These calculated values have been blurred a little, so none is exact

Q: What does approximate r2SCAN meta-GGA give for diffusion of interstitial Au in zincblende ZnS (F-43m) (1+ charge state)?
A: The migration barrier in all three dimensions is 0.74 eV.

Q: What does approximate r2SCAN meta-GGA give for diffusion of interstitial W in bixbyite Y2O3 (Ia-3) (2+ charge state, unpaired electrons: 2)?
A: The migration barrier in all three dimensions is 2.8 eV.

Q: What does approximate HSE06 hybrid DFT give for diffusion of interstitial Be in β-Ga2O3 (C2/m) (2+ charge state)?
A: The migration barrier along [0 1 0] is 0.73 eV.

Task: estimate the approximate r2SCAN meta-GGA result for diffusion of interstitial H in bulk 2H-WS2 (P63/mmc) (1- charge state) (remark: r2SCAN's barrier changed by -0.10 eV from the smaller supercell to the larger, so it may not be converged in the cell's size).
Answer: migration barrier within the (0 0 1) plane 0.31 eV